According to ML-r²SCAN with HSE06 band edges, Ca on Sn's site in Cu2CaSnS4 (I-42m) (remark: further charges may be stable) has a charge-state transition level (0/1−) referenced to the VBM of 0.31 eV.
At the ML-r²SCAN with HSE06 band edges level, the Va_{Se} defect in tetragonal AgAlSe2 (I-42d, #122) (remark: further charges may be stable) shows a charge-state transition level (0/1−) referenced to the VBM of 1.95 eV.
At the ML-r²SCAN+rVV10 with HSE06 band edges level, Fe(110) on MgO(110) (rock salt structure) shows an electron injection barrier of 2.78 eV.
At the ML-r²SCAN level, hexagonal La10Al2N5(11-24) (P6/mmm, #191) shows a work function φ of 2.55 eV.